crystal  theory  remark  work of separation per unit area [J m-2]
AlGa$_3$N$_4$ (010) [wurtzite (11-20)] with an Ag (100) overlayer  ML-r2SCAN+rVV10  this method failed a lab check  1.24
cubic ZrO$_2$ (111) with a TaNi$_3$ (001) overlayer  ML-r2SCAN+rVV10  this method failed a lab check  1.76
BeSe (110) with a MgO (100) overlayer  ML-r2SCAN+rVV10  this method failed a lab check  0.27
Cs$_2$ZrCl$_6$ (110) with a Ca (100) overlayer  ML-r2SCAN+rVV10  this method failed a lab check  0.59
B2 TiTc(111) deposited on cubic Rb₂PtCl₆(100)  ML-r2SCAN+rVV10  this method failed a lab check  0.93
V$_2$O$_5$ (001) with a monoclinic ZrO$_2$ (110) overlayer  ML-r2SCAN+rVV10  this method failed a lab check  0.52
P4/nmm BiOBr(001) on Pm-3m RbMnF3(100)  ML-r2SCAN+rVV10  this method failed a lab check  0.34
Ge (110) with a SnO$_2$ (100) overlayer, coincidence cell 2  ML-r2SCAN+rVV10  this method failed a lab check  1.53
I-42d SiO2(100) on P-4m2 InGaSb2(100) [zincblende (110)]  ML-r2SCAN+rVV10  this method failed a lab check  1.44
CaO (100) with a cubic CdS (100) overlayer  ML-r2SCAN+rVV10  this method failed a lab check  0.71
R-3m Bi2Te3(0001) on I4/mmm Ba2HfS4(001), fit 2  ML-r2SCAN+rVV10  this method failed a lab check  0.31
Ge (110) with a BaSnO$_3$ (100) overlayer  ML-r2SCAN+rVV10  this method failed a lab check  1.34
MgSe (100) with a MgTiO$_3$ (10$\bar{1}$4) overlayer  ML-r2SCAN+rVV10  this method failed a lab check  0.80
P2/c MgWO4(010) on Fm-3m Pd(111)  ML-r2SCAN+rVV10  this method failed a lab check  1.08
CoSn (0001) with an α-W (110) overlayer  ML-r2SCAN+rVV10  this method failed a lab check  4.94
P21/m TaSe3(001) on I41/a CaMoO4(001)  ML-r2SCAN+rVV10  this method failed a lab check  0.29
Cu$_2$ZnSnS$_4$ (001) with a K$_2$HgO$_2$ (001) overlayer  ML-r2SCAN+rVV10  this method failed a lab check  0.84
Fm-3m CeO2(111) on Fm-3m Ni(111)  ML-r2SCAN+rVV10  this method failed a lab check  2.12
Imma NiFe2O4(100) [spinel (110)] on F-43m BAs(110)  ML-r2SCAN+rVV10  this method failed a lab check  2.08
Cmme Pb2OClF(010) on Fm-3m Mg2Si(111)  ML-r2SCAN+rVV10  this method failed a lab check  0.42
Nb$_3$Sn (100) with a TiGe$_2$ (111) overlayer  ML-r2SCAN+rVV10  this method failed a lab check  3.33
R-3 BaSnF6(10-10) on Cmcm ScGe(111)  ML-r2SCAN+rVV10  this method failed a lab check  1.19
LiCl (100) with a Pd (111) overlayer  ML-r2SCAN+rVV10  this method failed a lab check  0.60
Po$_5$Si$_3$ (0001) (P6$_3$/mcm) with an Ag (111) overlayer  ML-r2SCAN+rVV10  this method failed a lab check  1.01